Estimates, from a fitted model

# ML-estimated melting point T_m [K]; ML-estimated bulk modulus [gigapascals]; ML-estimated heat conductivity [W/m·K]; ML-estimated Young's modulus [gigapascals]
FePtP: 1324, 209, 5.0, 170
CoCl3: 515, 23.1, 1.9, 35
MnP₂: 1405, 137, 14, 310
Nb₄Si₅: 2186, 192, 17, 320
CaAl₂(RuO₄)₂ (C2/c): 1700, 123, 3.9, 150
PbBr₄: 394, 11.3, 0.55, 13
Ca₆Cu₃Mo₂As₆O₂₈: 1357, 74, 1.9, 90
Si₀.₄₄P₀.₅₆: 1373, 67, 12, 110
CaYbAlO₄: 2217, 150, 4.3, 210
Na2Se3: 646, 21.4, 1.0, 28
Ca₂Ga₇: 942, 57, 25, 73
BO: 1035, 43.1, 64, 100
ZnFe₃: 1445, 131, 35, 150
K₃HoCl₆: 1010, 17.0, 1.2, 22
CaZn: 930, 34.1, 68, 43
Na₆SrPd₃Cl₁₄: 717, 19.2, 1.0, 25
NiO₃: 892, 82, 15, 150
MgCa₃F₈: 1419, 81, 4.4, 90
Rb₂MgGe₅O₁₂: 1392, 83, 2.2, 110
CaNiAu (P-62m): 1278, 92, 31, 100
Sr₃Sm₂Ge₂Pt₈: 1754, 111, 17, 110
LuInO₃: 2395, 172, 12, 180
NdGa3Sb3I3Cl18: 491, 12.8, 0.53, 16
Al₄SnSe₇: 1255, 29.2, 1.1, 43
GeGa (Pnma): 534, 60, 12, 90
PtC (Pm-3m): 1405, 233, 29, 200
GeHBr₅: 275, 7.6, 0.74, 12
RbCaCl₃: 1032, 23.7, 1.6, 31
Cl₃Fe₂: 834, 25.9, 1.9, 34
Al₂Ag: 936, 100, 100, 90
SmIO: 1731, 38.2, 2.8, 56
Sr₃V₃N₇: 1774, 111, 5.0, 150